Learned estimates of DFT results for real and hypothetical materials

Compound & Space group & Case & Functional & Ionization potential [eV] \\
\hline
Ga$_{5}$As$_{3}$Se$_{3}$(001) & Cm & - & ML-r2SCAN & 5.64 \\
Ti$_{3}$TeO$_{8}$($\bar{4}$12) & P1 & - & ML-r2SCAN & 7.00 \\
K$_{3}$MoN$_{3}$(010) & Cc & - & ML-r2SCAN & 1.95 \\
NaBaP(210) & Pnma & - & ML-r2SCAN & 3.22 \\
Ge$_{3}$MnS$_{4}$(100) & P$\bar{4}$3m & - & ML-r²SCAN+rVV10 & 5.00 \\
Ba4SrCrSi8B4O28 & Fmm2 & (100) surface & ML-r2SCAN & 4.66 \\
Tl$_{3}$InSe$_{3}$(201) & P$\bar{1}$ & - & ML-r2SCAN & 4.78 \\
Al$_{2}$Se$_{3}$(130) & Imm2 & - & ML-r2SCAN & 6.27 \\
FeSF(110) & Pnnm & - & ML-r²SCAN+rVV10 & 6.43 \\
AuGaSiO5 & Pnma & (010) surface & ML-r²SCAN+rVV10 & 7.89 \\
KAl$_{5}$Te$_{8}$(021) & P2 & - & ML-r2SCAN & 5.27 \\
LaIrS$_{3}$(120) & Pnma & - & ML-r2SCAN & 4.82 \\
Ca$_{3}$AlN$_{3}$(0001) & P6$_{3}$/m & - & ML-r2SCAN & 3.93 \\
BaMgSbCl & P4/nmm & (101) surface & ML-r2SCAN & 4.10 \\
Ca$_{2}$HgSe$_{3}$(110) & Cmc2$_{1}$ & - & ML-r²SCAN+rVV10 & 5.77 \\
Li$_{5}$O$_{2}$F(110) & Cmcm & - & ML-r2SCAN & 4.40 \\